These calculated values have been blurred a little, so none is exact

4H-silicon carbide in P63mc, nearest-neighbor Al_{Si}–F_{C} pair
functional: approximate HSE06
complex binding energy for Al_{Si}^{1-} + F_{C}^{1+} → (Al_{Si}-F_{C})^{0} (isolated defects minus complex): 1.58 eV

corundum (alumina), nearest-neighbor Ge_{Al}–H_{i} pair
functional: approximate HSE06
complex binding energy for Ge_{Al}^{1+} + H_{i}^{1+} → (Ge_{Al}-H_{i})^{2+} (isolated defects minus complex): -0.65 eV

wurtzite gallium nitride in P63mc, nearest-neighbor Mn_{Ga}–V_{N} pair
functional: approximate HSE06
complex binding energy for Mn_{Ga}^{1+} + V_{N}^{1+} → (Mn_{Ga}-V_{N})^{2+} (isolated defects minus complex): -0.03 eV

beta-silicon nitride in P63/m, nearest-neighbor Mg_{Si}–Ti_{Si} pair
functional: approximate HSE06
complex binding energy for Mg_{Si}^{2-} + Ti_{Si}^{0} → (Mg_{Si}-Ti_{Si})^{2-} (isolated defects minus complex): 0.16 eV

α-quartz silica, nearest-neighbor Hf_{Si}–Hf_{Si} pair
functional: approximate HSE06
complex binding energy for neutral pair from neutral constituents (isolated defects minus complex): 0.02 eV

2H-aluminum nitride, nearest-neighbor V_{Al}–H_{i} pair
functional: approximate HSE06
remark: v_Al can rearrange into a lower defect
complex binding energy for V_{Al}^{2-} + H_{i}^{1+} → (V_{Al}-H_{i})^{1-} (isolated defects minus complex): 4.06 eV

C in Fd-3m, B on C's site next to Mg on C's site
functional: approximate HSE06
complex binding energy for B_{C}^{1-} + Mg_{C}^{1-} → (B_{C}-Mg_{C})^{2-} (isolated defects minus complex): -0.62 eV

c-silicon, nearest-neighbor Zn_{Si}–Co_{i} pair
functional: approximate HSE06
complex binding energy for Zn_{Si}^{1-} + Co_{i}^{1+} → (Zn_{Si}-Co_{i})^{0} (isolated defects minus complex): 1.02 eV

monoclinic zirconia, nearest-neighbor F_{O}–Ti_{Zr} pair
functional: approximate HSE06
complex binding energy for F_{O}^{0} + Ti_{Zr}^{1-} → (F_{O}-Ti_{Zr})^{1-} (isolated defects minus complex): 0.71 eV

HZO in Pc, nearest-neighbor N_{O}–Sc_{Hf} pair, ordered alloy phase
functional: approximate HSE06
complex binding energy for neutral pair from neutral constituents (isolated defects minus complex): 1.65 eV

IGZO in P2/m, nearest-neighbor Li_{Zn}–F_{i} pair, ordered alloy phase
functional: approximate HSE06
remark: Li_Zn–F_i can rearrange into a lower defect; F_i(+1) can rearrange into a lower defect; F_i can rearrange into a lower defect
complex binding energy for Li_{Zn}^{0} + F_{i}^{1+} → (Li_{Zn}-F_{i})^{1+} (isolated defects minus complex): 0.12 eV

zinc-blende GaAs in F-43m, O on As's site next to Si on As's site
functional: approximate HSE06
remark: the host may rearrange around O_As–Si_As(-2); the host may rearrange around O_As(-1)
complex binding energy for O_{As}^{1-} + Si_{As}^{1-} → (O_{As}-Si_{As})^{2-} (isolated defects minus complex): -0.47 eV